Estimates, from a fitted model

Columns: ML-estimated Debye temperature [K]; ML-estimated bulk modulus [GPa]; ML-estimated highest phonon frequency [cm⁻¹]; ML-estimated shear modulus G [GPa]
PrAs0.95Ni0.05 | 280, 79, 190, 45.2
Ba0.51K0.49SbO3 | 464, 130, 760, 71
Nb4Ni3S16 | 308, 54, 470, 31.2
MoPbTe5 | 136, 27, 260, 12.8
YMnAl | 348, 75, 310, 46.5
LaNi2Ge0.34P1.66 | 406, 120, 340, 66
Mn1.13Sb0.9As0.1 | 250, 39, 230, 31.6
BaIr2As2 | 239, 80, 260, 46.5
V0.7Ta0.3 | 296, 190, 350, 45.9
Tm2Fe21B6 | 470, 180, 630, 88
Pd0.16Rh0.84 | 445, 250, 240, 122
GdGePd | 258, 110, 220, 48.7
YCuSb2 | 223, 75, 180, 26.5
K(MnO)2 | 371, 69, 440, 36.1
Lu2FeGa8 | 295, 90, 260, 48.6
LaPtAl2 | 287, 100, 340, 44.2
FeS2Si | 371, 57, 540, 36.5
YbW2Pb | 198, 130, 230, 53
Rh1.8Ni0.2Pt2Ge | 286, 240, 260, 75
Pr3Pt4 | 188, 110, 170, 29.6
NiS1.74Se0.26 | 391, 90, 460, 52
Ru3In | 284, 210, 220, 66
La2C2O7 | 401, 90, 1500, 38.9
Sr8Ga34.5Si11.5 | 288, 61, 330, 29.1